Surrogate-model predictions for known or invented materials

formula; space group; case; functional; remark; ionisation energy [eV]
ScAuO₃; Pbcm; (010) face, from the bulk band edges; ML-HSE06; -; 7.49
K₂CdO₂; I4/mmm; (101) face, from the bulk band edges; ML-r2SCAN; -; 3.10
Mg4ZnO5; C2/c; (100) surface, from the bulk band edges; ML-HSE06; -; 5.95
Ga₂Si₂O₇; Fdd2; (311) face, from the bulk band edges; ML-r2SCAN; -; 8.77
SrMgO2; Pnma; (001) surface, from the bulk band edges; ML-r2SCAN; -; 6.06
Mg₄MnO₅; I4/m; (110) face, from the bulk band edges; ML-HSE06; -; 4.30
Th₃Tl₁₂Cu₄Se₁₄; Pccn; (012) face, from the bulk band edges; ML-HSE06; -; 4.82
CaMnF4; P42/nmc; (103) surface, from the bulk band edges; ML-HSE06; -; 7.04
AgZnInS₃; Cm; (100) face, from the bulk band edges; ML-r2SCAN+rVV10; -; 5.56
SnHg₂GeF₁₂; P1̄; (001) face, from the bulk band edges; ML-HSE06; -; 10.56
Sm₂OSe₂; P2₁/c; (102̄) face, from the bulk band edges; ML-HSE06; 4f levels left out; 5.76
CsEuBi; P4/nmm; (103) surface, from the bulk band edges; ML-r2SCAN+rVV10; -; 2.29
Cs2NaAgO2; C2; (010) surface, from the bulk band edges; ML-r2SCAN+rVV10; -; 2.28
Y₄N₂S₃; Pnnm; (100) face, from the bulk band edges; ML-HSE06; -; 5.25
InNb₃O₉; C2/c; (100) face, from the bulk band edges; ML-HSE06; -; 9.05
Na3LiP2O7; C2221; (001) surface, from the bulk band edges; ML-HSE06; -; 7.09
PbFCl-type NdSF; -; (100) face, from the bulk band edges; ML-HSE06; 4f levels left out; 6.06
C₃H₃N₇O₃; P1̄; (201̄) face, from the bulk band edges; ML-r2SCAN; -; 7.11
cesium hexachlororuthenate; Fm3̄m; (110) face, from the bulk band edges; ML-r2SCAN+rVV10; -; 6.06
LiVH₄P₄O₁₄; P1̄; (201) face, from the bulk band edges; ML-r2SCAN+U; -; 6.76
SrCuScS₃; Pm; (001) face, from the bulk band edges; ML-HSE06; -; 5.09
Tm₂OS₂; P2₁/c; (102̄) face, from the bulk band edges; ML-r2SCAN; 4f levels left out; 5.94
cadmium gallium selenide; R3̄; (0001) face, from the bulk band edges; ML-r2SCAN; -; 6.02
Bi₂AlS₂BrCl₄; P1̄; (100) face, from the bulk band edges; ML-HSE06; -; 7.31